Predictions of a model fitted to DFT for possibly hypothetical materials

compound  symmetry  theory  remark  highest zone-center phonon [cm⁻¹]
NH4Fe(HAsO4)2  P-1  ML-r²SCAN+U  without LO-TO splitting  3626
tetragonal Gd$_{5}$Ta$_{8}$Si$_{2}$Ge$_{5}$  I4/mcm  ML-DFT (r2SCAN)  without LO-TO splitting  329